Estimates for ideal, clean interfaces

Formula  Functional  Remark  Result
rhombohedral KErS₂ (101̄4)/rhombohedral RbSmS₂ (101̄4) interface  ML-estimated r2SCAN+rVV10  -  separation work 1.04 J m-2
face-centered cubic Ag (111)/cubic Ti₂C (100) interface  ML-estimated r2SCAN+rVV10  -  separation work 2.18 J m-2
cubic LaPd₃ (100)/orthorhombic Ru₂Si (001) interface  ML-estimated r2SCAN+rVV10  -  separation work 3.37 J m-2
pyrite-type PdSb₂ (111)/rhombohedral Al₂O₃ (011̄2) interface  ML-estimated r2SCAN+rVV10  this method failed a lab check: work of separation  separation work 0.91 J m-2
Y₂Si₂O₇ (110) (thortveitite type)/Sb (0001) interface  ML-estimated r2SCAN+rVV10  this method failed a lab check: a work of adhesion's change between two substrates  ideal work of separation (W_sep) 0.32 J m-2
orthorhombic YSi (111)/orthorhombic PtGe (011) interface  ML-estimated r2SCAN+rVV10  -  separation work 2.05 J m-2
Cmce Ga(100) on Fm-3m CaTe(100)  ML-estimated r2SCAN+rVV10  this method failed a lab check: work of separation  separation work 0.55 J m-2
tetragonal PtS (100)/rhombohedral RbDyS₂ (0001) interface  ML-estimated r2SCAN+rVV10  -  separation work 0.75 J m-2
cubic LaSn₃ (111)/full-Heusler Co₂MnAl (111) interface  ML-estimated r2SCAN+rVV10  -  separation work 2.87 J m-2
tetragonal NbP (101)/cubic AuZn (100) interface  ML-estimated r2SCAN+rVV10  -  separation work 2.58 J m-2
tetragonal Co₂B (110)/trigonal Zr₅Te₆ (112̄0) interface  ML-estimated r2SCAN+rVV10  -  separation work 3.44 J m-2
Al-terminated Ta₂AlC (0001) (211 MAX type)/Au (111) interface  ML-estimated r2SCAN+rVV10  this method has passed no lab check, and failed one on pairs that react  ideal work of separation (W_sep) 3.28 J m-2
α-W (100)/trigonal CaCd₂Sb₂ (0001) interface  ML-estimated r2SCAN+rVV10  this method failed a lab check: work of separation  separation work 2.59 J m-2
CaCu5-type YCo₅ (101̄0)/hexagonal C (0001) interface  ML-estimated r2SCAN+rVV10  -  separation work 1.04 J m-2
413 MAX phase AlTi₄N₃ (0001)/face-centered cubic Pb (100) interface  ML-estimated r2SCAN+rVV10  -  separation work 2.54 J m-2
cubic NaCl (100)/cubic CsH (100) interface  ML-estimated r2SCAN+rVV10  -  separation work 0.2 J m-2
cubic NaBr (100)/palmierite-type Ba₃V₂O₈ (0001) interface  ML-estimated r2SCAN+rVV10  -  separation work 0.33 J m-2
Immm V3B4(110) on P6/mmm YSi2(11-20)  ML-estimated r2SCAN+rVV10  -  separation work 2.5 J m-2
orthorhombic Nb₂B₃ (111)/body-centered cubic Li (110) interface  ML-estimated r2SCAN+rVV10  -  separation work 2.3 J m-2
Pm-3m MgPd(111) on Cmce Ga(100)  ML-estimated r2SCAN+rVV10  -  separation work 2.78 J m-2
hexagonal PdTe (101̄0)/orthorhombic Hf₃AlN (001) interface  ML-estimated r2SCAN+rVV10  -  separation work 2.46 J m-2
hexagonal Zr (101̄1)/stannite-type Cu₂CdSnTe₄ (103) interface  ML-estimated r2SCAN+rVV10  this method failed a lab check: work of separation  separation work 2.64 J m-2
rhombohedral PtTe (0001)/trigonal MgBe₂N₂ (101̄1) interface  ML-estimated r2SCAN+rVV10  this method failed a lab check: work of separation  separation work 0.46 J m-2
P42/nmc HgI2(001) on Cmce P(010)  ML-estimated r2SCAN+rVV10  -  separation work 0.23 J m-2
CsCl-type ErMg (110)/thortveitite-type Lu₂Si₂O₇ (110) interface  ML-estimated r2SCAN+rVV10  this method failed a lab check: work of separation  separation work 1.32 J m-2
orthorhombic Bi₂O₂S (110)/tetragonal Tb₂O₂Te (101) interface  ML-estimated r2SCAN+rVV10  -  separation work 1.4 J m-2
Ga(010) on C(111) (diamond structure)  ML-estimated r2SCAN+rVV10  this method failed its lab check  ideal work of separation (W_sep) 1.09 J m-2
Pm-3m CuAu3(110) on I-4 Zr3Te(110)  ML-estimated r2SCAN+rVV10  -  separation work 4.29 J m-2
P21/c MoO2(010) on I4/mcm Ta5Ge3(101)  ML-estimated r2SCAN+rVV10  -  separation work 2.36 J m-2
Au(111) on VB(111) (CrB structure)  ML-estimated r2SCAN+rVV10  this method has passed no lab check, and failed one on pairs that react  ideal work of separation (W_sep) 3.01 J m-2
α-Co₂Si (001)/hexagonal BaNiO₃ (101̄0) interface  ML-estimated r2SCAN+rVV10  this method failed a lab check: work of separation  separation work 0.9 J m-2
La(001) on Ca-ended CaZrO3(010) (orthorhombic perovskite structure)  ML-estimated r2SCAN+rVV10  this method failed a lab check: a work of adhesion's change between two substrates  ideal work of separation (W_sep) 1.1 J m-2